iodine in platinum at 400 K; ML-DFT-r2SCAN; free energy of grain boundary segregation: -1.11 eV
tetragonal HgCdTe2(100) [zincblende (110)] deposited on rhombohedral yttrium oxyfluoride (0001), lattice match 2; ML-r2SCAN+rVV10 (remark: this method failed a lab check); work of separation: 0.23 J/m²
cubic rubidium hydride (100) deposited on α-GaF3(11-20); ML-r2SCAN+rVV10 (remark: this method failed a lab check); work of separation: 0.40 J/m²
largely disordered OsPt electrode on a-Al2O3; ML-DFT-r2SCAN (remark: a learned potential made the glass); ideal work of separation with unrelaxed surfaces: 1.50 J/m²
silver tantalum oxide Ag2Ta4O11 (C2/m); ML-DFT-r2SCAN; mean κ_lat at 300 K with no phonon–isotope scattering (r2SCAN phonon BTE): 1.53 W m⁻¹ K⁻¹
rhombohedral antimony telluride (0001) deposited on trigonal calcium magnesium nitride (0001); ML-r2SCAN+rVV10 (remark: this method failed a lab check); work of separation: 0.47 J/m²
intermetallic LaMg4In2 (Pnnm); ML-DFT-r2SCAN; predicted energy band gap: 0.00 eV
V2O5 (Pmmn), (014) surface, from the bulk band edges; ML-DFT-HSE06; ionization energy: 9.36 eV
C2/c Ta2O5(110) on Pnma Sb2Se3(100); ML-r2SCAN+rVV10 with HSE06 band edges; hole barrier from Ta2O5 into Sb2Se3: -1.73 eV
FeAsO4 (P-1), As and Fe on each other's sites, charge: 0; ML-r2SCAN+U; antisite pair formation energy (nearby sites): 2.66 eV
AlMgLaSiOx glass (Al:Mg:La:Si = 34:28:25:13); ML-DFT-HSE06 (remark: a learned potential made the glass); predicted electronic gap counting tail states: 5.21 eV
junction between In0.75Al0.125Ga0.125As and aluminum antimonide (substrate: In0.625Al0.375As(001)); ML-HSE06 + spin-orbit coupling (remark: this method failed a lab check); hole barrier from In0.75Al0.125Ga0.125As into AlSb: -0.45 eV